Estimates, from a fitted model

Table. ML-estimated direct gap [electron-volts].
Ti0.9Zr0.1IrSb, 2.06
CsZnSbS4, 3.05
Hg3Te2F2, 2.49
IrAlB14, 2.12
KBaTiInS5, 2.74
NaHoAs2S6, 2.49
Li2Ta4O11 (space group R-3c), 4.46
Ca8V4SnO20, 4.45
Sn0.9In0.1S, 1.29
CsAlS2, 4.79
TiRuSn, 1.02
Al0.95Ga0.05P, 2.64
Cs2Zn0.95Pt0.05Br4, 4.34
BaTb2V2Br2O8, 3.77
KBi2Br7, 3.02
Mn0.11Zn0.89Te, 2.03
ZnCrO2, 2.86
Hf0.5Ta0.2N0.5O1.8, 3.43
Mo0.957Nd0.043S2, 1.68
Sr2TaBiO6, 3.51
Ca2AsF9, 8.96